Surrogate-model predictions

TiGa3(101) [I4/mmm] with a MnPt(101) [P4/mmm] overlayer by ML-r2SCAN+rVV10 => interface separation energy 3.32 J m⁻²
Ca(001) bonded to Y2SiO5(001) (X2 oxyorthosilicate structure) by ML-r2SCAN+rVV10 (remark: this method failed a lab check: a work of adhesion's change between two substrates) => work of interfacial separation per unit area 1.26 J m⁻²
P42/m PdS(110) on I-42d ZnSnSb2(110) by ML-r2SCAN+rVV10 => interface separation energy 0.97 J m⁻²
BaAg5(10-10) [P6/mmm] with a SrGa4(112) [I4/mmm] overlayer by ML-r2SCAN+rVV10 => interface separation energy 1.39 J m⁻²
NaI(100) [Fm-3m] with a V3Sb(100) [Pm-3n] overlayer by ML-r2SCAN+rVV10 (remark: this method failed a lab check: work of separation) => interface separation energy 0.47 J m⁻²
Ce(001) on NbB(010) (CrB structure) by ML-r2SCAN+rVV10 (remark: this method has passed no lab check, and failed one on pairs that react) => work of interfacial separation per unit area 3.52 J m⁻²
GaSe(0001) [P6_3/mmc] with a PbS(111) [Fm-3m] overlayer by ML-r2SCAN+rVV10 => interface separation energy 0.2 J m⁻²
Cu2CdSnS4(001) [I-42m] with a HfTe3(001) [P2_1/m] overlayer by ML-r2SCAN+rVV10 (remark: this method failed a lab check: work of separation) => interface separation energy 0.39 J m⁻²
MgAu(110) [Pm-3m] with a Ni2Si(100) [Pnma] overlayer by ML-r2SCAN+rVV10 => interface separation energy 2.62 J m⁻²
LiBr(100) [Fm-3m] with an YMg(111) [Pm-3m] overlayer by ML-r2SCAN+rVV10 (remark: this method failed a lab check: work of separation) => interface separation energy 0.47 J m⁻²
TiSe(10-10) [P6_3/mmc] with a HfRu(100) [Pm-3m] overlayer by ML-r2SCAN+rVV10 => interface separation energy 2.82 J m⁻²
I4/mmm In(001) on Fd-3m MgSc2S4(100) by ML-r2SCAN+rVV10 (remark: this method failed a lab check: work of separation) => interface separation energy 0.65 J m⁻²
Mo2GaC(0001) [P6_3/mmc] with a Hf(10-10) [P6_3/mmc] overlayer by ML-r2SCAN+rVV10 => interface separation energy 4.92 J m⁻²
I4/mcm W2B(001) on Fm-3m SrO(100) by ML-r2SCAN+rVV10 (remark: this method failed a lab check: work of separation) => interface separation energy 1.56 J m⁻²
Co2MnSi(111) [Fm-3m] with an YGe3(001) [Cmcm] overlayer by ML-r2SCAN+rVV10 => interface separation energy 3.74 J m⁻²
RbF(100) [Fm-3m] with a CaGa2As2(10-14) [R-3m] overlayer by ML-r2SCAN+rVV10 => interface separation energy 0.53 J m⁻²
I4/mcm Ta2B(101) on Pnnm Bi2O2S(021) by ML-r2SCAN+rVV10 (remark: this method failed a lab check: work of separation) => interface separation energy 3.03 J m⁻²
LiF(100) [Fm-3m] with a BP(100) [F-43m] overlayer by ML-r2SCAN+rVV10 => interface separation energy 0.32 J m⁻²
MoSe2(0001) [P6_3/mmc] with a NiSi(111) [Pnma] overlayer by ML-r2SCAN+rVV10 (remark: this method failed a lab check: work of separation) => interface separation energy 1.09 J m⁻²
Cu2HgGeS4(001) [I-42m] with a ZrSe3(001) [P2_1/m] overlayer by ML-r2SCAN+rVV10 => interface separation energy 0.34 J m⁻²
Cu3Au(111) on NaCl(110) (rock salt structure) by ML-r2SCAN+rVV10 (remark: this method failed a lab check: a work of adhesion's change between two substrates) => work of interfacial separation per unit area 0.57 J m⁻²
Cu2O(110) [Pn-3m] with a B6P(10-11) [R-3m] overlayer by ML-r2SCAN+rVV10 => interface separation energy 1.86 J m⁻²
LaYO3(100) [Pnma] with a TiRe(100) [Pm-3m] overlayer by ML-r2SCAN+rVV10 (remark: this method failed a lab check: work of separation) => interface separation energy 1.97 J m⁻²
NiAl(110) bonded to Ta2B(101) (CuAl2 structure) by ML-r2SCAN+rVV10 (remark: this method has passed no lab check, and failed one on pairs that react) => work of interfacial separation per unit area 3.89 J m⁻²